# Approximate values from a learned model for known or invented materials (not first-principles results)

Task: estimate the ML-HSE result for Mg on Be's site in BeSiAsP (space group Cc) (remark: further charges may be stable).
Answer: (+/0) CTL above the VBM 0.01 eV

Task: estimate the ML-r2SCAN+rVV10 result for Cu<sub>2</sub>Be<sub>3</sub>Te<sub>4</sub> (space group #6).
Answer: elastic shear modulus 34.8 GPa

Task: estimate the ML-r²SCAN result for Al with B in solid solution (550 K).
Answer: ΔG<sub>seg</sub> at grain boundaries -0.82 eV

Task: estimate the ML-HSE result for NaGaF<sub>4</sub> (space group #14).
Answer: predicted bandgap energy 7.85 eV

Q: What does ML-DD-RSH-CAM give for K replacing Sr in SrSi<sub>7</sub>N<sub>10</sub> (space group #7) (remark: further charges may be stable)?
A: The acceptor ionization energy (0/−) is 1.47 eV.

Task: estimate the ML-r²SCAN result for a dilute Eu solute in Sn (space group I41/amd).
Answer: ΔH<sub>sol</sub> (elemental solute reference) -0.71 eV

Q: What does ML-r2SCAN with HSE06 band edges give for Mg replacing Sm in BaSm<sub>2</sub>PtO<sub>5</sub> (space group #127) (Δμ at the growth limit of lowest defect ΔH<sub>f</sub>) (remark: further charges may be stable)?
A: The formation energy with the Fermi level at midgap is 0.37 eV.

Q: What does ML-r²SCAN give for CaY<sub>2</sub>Au<sub>3</sub>In<sub>3</sub> (space group #38)?
A: The predicted bandgap energy is 0.00 eV.